Learned estimates of DFT results for possibly hypothetical materials (not calculations):

ML-r²SCAN+rVV10 predicts that the KTlCl4(001) surface in Pnna, #52 (from the bulk band edges) has an ionization potential of 8.02 eV. ML-HSE06 gives the Na2Nd2Cu(BO3)3(011) surface in Ima2, #46 (from the bulk band edges) (remark: 4f levels left out) an ionization potential of 4.95 eV. ML-HSE06 predicts that the germanium disulfide(110) surface in I-42d, #122 (from the bulk band edges) has an ionization potential of 7.13 eV. ML-r²SCAN+rVV10 predicts that the In2GaAs3(100) surface in I-4m2, #119 (from the bulk band edges) has an ionization potential of 5.02 eV. ML-HSE06 gives the K2NaTlS3(100) surface in P21/c, #14 (from the bulk band edges) an ionization potential of 4.85 eV. ML-HSE06 gives the (100) surface of GeFe2O4 in Cmcm (from the bulk band edges) an ionization potential of 5.27 eV. ML-HSE06 predicts that the Ba2CrMoO6(31-1) surface in C2/m, #12 (from the bulk band edges) has an ionization potential of 4.73 eV. ML-r²SCAN+rVV10 predicts that the Cs2Na(SeO3)(HSeO3)·2H2O(001) surface in Pnma, #62 (from the bulk band edges) has an ionization potential of 6.21 eV. ML-HSE06 predicts that the (10-10) surface of Li4Ag2Te3 in P-3m1 (from the bulk band edges) has an ionization potential of 4.50 eV. ML-HSE06 gives the (001) surface of C3H6BiI2NS2 in C2/c (from the bulk band edges) an ionization potential of 6.37 eV. ML-r2SCAN gives the Ra3Sc2O5Te(001) surface in P4/mmm, #123 (from the bulk band edges) an ionization potential of 5.22 eV. ML-HSE06 predicts that the magnesium metaborate(001) surface in C2/c, #15 (from the bulk band edges) has an ionization potential of 8.70 eV. ML-HSE06 predicts that the Nd2MgZrO6(101) surface in P21/c, #14 (from the bulk band edges) (remark: 4f levels left out) has an ionization potential of 5.96 eV. ML-HSE06 predicts that the Ca2Fe(AsO4)2·4H2O(110) surface in P-1, #2 (from the bulk band edges) has an ionization potential of 5.60 eV. ML-r²SCAN+rVV10 gives the Ba5As4(010) surface in Pnma, #62 (from the bulk band edges) an ionization potential of 4.03 eV. ML-HSE06 gives the (310) surface of CdSe2O5 in Pbcn (from the bulk band edges) an ionization potential of 7.42 eV.